Surrogate-model predictions

ML-estimated HSE06 predicts that the nearest-neighbour configuration of Mg at a site normally held by Al and a single As atom replacing Al in sapphire (Al2O3) has a complex binding energy for total charge -1 of 0.1 eV.

estimated HSE06 gives a nearest-neighbor pair of a Co_i interstitial and a scandium atom occupying a gallium site in wurtzite GaN a binding energy for Sc_Ga(0) + Co_i(+1) → Sc_Ga–Co_i(+1) of 0.27 eV.

ML-HSE06 predicts that a Te_O substitution beside a Be_Ge substitution in rutile GeO2 (space group P42/mnm) has a binding energy (positive if they attract) (Be_Ge(0) + Te_O(+4) → Be_Ge–Te_O(+4)) of 4.96 eV.

ML-predicted HSE06 gives Y on Hf's site next to interstitial Co in m-HfO2 a stabilization energy of the pair in Y_Hf(-1) + Co_i(+3) → Y_Hf–Co_i(+2) of 0.94 eV.

ML-predicted HSE06 gives a complex of aluminum replacing a zirconium atom and germanium replacing a hafnium atom in Hf0.5Zr0.5O2 in hafnia's polar orthorhombic form, with Hf and Zr in alternate (001) planes a binding energy (positive if they attract) (Al_Zr(0) + Ge_Hf(0) → Al_Zr–Ge_Hf(0)) of 0.34 eV.

ML-estimated HSE06 gives a Na interstitial beside Al substituting for Si in 4H-SiC a defect-pair binding energy for Al_Si(-1) + Na_i(+1) → Al_Si–Na_i(0) of 0.63 eV.

ML-HSE06 predicts that the P_B-Zn_B complex in zinc-blende BAs has a binding energy with the Fermi level at mid-gap of 0.95 eV.

ML-predicted HSE06 gives Ba substituting for Hf in the first coordination shell of Zr substituting for Hf in hafnon, HfSiO4 a binding energy (positive if they attract) (Ba_Hf(+1) + Zr_Hf(0) → Ba_Hf–Zr_Hf(+1)) of 0.03 eV.

ML-estimated HSE06 predicts that the Ag_Si-Cu_Si complex in quartz (SiO2) (space group P3221) has a fixed-charge binding energy (q = 0) of 1.86 eV.

ML-predicted HSE06 gives the Zn_Al-Mn_i complex in wurtzite AlN a complex binding energy, Zn_Al(-1) + Mn_i(+1) → Zn_Al–Mn_i(0) of 1.07 eV.

ML-estimated HSE06 gives the Si-on-Ga substitution next to interstitial F in zinc-blende GaAs (space group F-43m) a neutral binding energy of 1.74 eV.

ML-estimated HSE06 gives an interstitial N atom as a nearest neighbour of one P atom in place of a host B atom in cubic BN a binding energy (positive if they attract) (P_B(+2) + N_i(-1) → P_B–N_i(+1)) of 3.05 eV.

ML-DFT-HSE06 gives the vanadium interstitial adjacent to an Ag atom occupying a Zn lattice site in cubic zinc sulfide an Eb (neutral defects, positive if bound) of 3.11 eV.

ML-predicted HSE06 gives the N interstitial directly beside the Co_i defect in molybdenite (MoS2) (space group P63/mmc) a binding energy at E_F = mid-gap of 0.89 eV.

ML-estimated HSE06 gives the Be_In-Ti_In pair in bixbyite In2O3 a binding energy at E_F = the host's own trapped hole's level of -0.02 eV.

ML-predicted HSE06 predicts that Hf occupying one W site paired with an interstitial F atom at nearest-neighbour distance in 2H-WSe2 (space group P63/mmc) has a binding energy (attraction positive) for Hf_W(0) + F_i(-1) → Hf_W–F_i(-1) of 0.45 eV.

ML-estimated HSE06 gives the As_O-Lu_Y pair in C-type Y2O3 a fixed-charge binding energy for As_O(+1) + Lu_Y(0) → As_O–Lu_Y(+1) of 0.36 eV.

ML-HSE06 predicts that a single O vacancy adjacent to P at a site normally held by Sn in rutile SnO2 has a binding energy (positive if they attract) (between neutral defects) of 0.36 eV.

ML-estimated HSE06 predicts that Zr on Zn's site next to a vacancy of Zn in crystalline InGaZnO4, with Ga and Zn ordered in rows has a fixed-charge binding energy for Zr_Zn(+2) + v_Zn(-2) → Zr_Zn–v_Zn(0) of 1.81 eV.

ML-HSE06 gives Li on Ga's site next to interstitial Ga in β-Ga2O3 (space group C2/m) a binding energy with pair and constituents neutral of 8.34 eV.

ML-predicted HSE06 gives carbon at a nitrogen site next to a Ca_Si substitution in β-Si3N4 a binding energy with the Fermi level at the valence band's top of 2.55 eV.

ML-estimated HSE06 gives a complex of Au in place of one Si atom and a Na atom at an interstitial site in zinc-blende SiGe (an ordered alloy) a fixed-charge binding energy for Au_Si(-1) + Na_i(+1) → Au_Si–Na_i(0) of 0.62 eV.

ML-predicted HSE06 gives a complex of an O_Zr substitution and silicon in place of one zirconium atom in monoclinic ZrO2 (space group P21/c) a complex binding energy for total charge -5 of 0.63 eV.

ML-predicted HSE06 predicts that the Cu_i-Fe_i pair in diamond cubic Si (space group Fd-3m) has a complex binding energy for total charge +2 of -0.13 eV.

surrogate HSE06 gives a Sn atom occupying a Ge site next to interstitial Mn in diamond-cubic Ge (space group Fd-3m) a binding energy of the neutral pair of 0.07 eV.

estimated HSE06 predicts that a nearest-neighbor pair of manganese in place of one cadmium atom and substitutional fluorine on the tellurium sublattice in cubic CdTe has a binding energy (positive if they attract) (F_Te(+1) + Mn_Cd(-1) → F_Te–Mn_Cd(0)) of 0.69 eV.

surrogate HSE06 predicts that the Cd_Zr-Sn_Zr complex in ZrSiO4 (space group I41/amd) has a binding energy at E_F = mid-gap of 0.07 eV.

ML-estimated HSE06 predicts that Ga on Mg's site next to Ni on Mg's site in rock-salt MgO has a binding energy at E_F = the valence band's top of -0.72 eV.

surrogate HSE06 predicts that a complex of a Cd atom occupying a Ga site and a Si atom occupying an As site in CuAu-type InGaAs2 (an ordered alloy) has an association energy for Cd_Ga(-1) + Si_As(-1) + 2 h⁺ → Cd_Ga–Si_As(0) of 0.08 eV.

ML-predicted HSE06 predicts that a complex of As on the C sublattice and a single Cu atom replacing C at nearest-neighbour separation in diamond (C) has a binding energy of the neutral pair of 6.07 eV.